# Predictions of a model fitted to DFT for real and hypothetical materials (not calculations)

Task: estimate the ML-r2SCAN+U result for LaFeTeO6 (P-31c) (remark: without LO-TO splitting).
Answer: ω$_{max}$(Γ) 723 1/cm

Q: What does ML-r2SCAN give for ZrTaB (P3m1, trigonal)?
A: The K$_0$ is 167 GPa.

Q: What does ML-r2SCAN+rVV10 with HSE06 band edges give for a MgAg(110) (Pm$\bar{3}$m)/YScO$_3$(100) (Pnma) Schottky contact (remark: this method failed a lab check)?
A: The barrier height Φ$_{Bn}$ is 2.16 eV.

Task: estimate the ML-r2SCAN with HSE06's shift result for amorphous SiO$_2$–Y$_2$O$_3$–GeO$_2$ (56.6 mol% SiO$_2$, 25.8 mol% Y$_2$O$_3$, 17.6 mol% GeO$_2$) (remark: a learned potential made the glass; this method failed a lab check).
Answer: estimated Tauc band gap 5.88 eV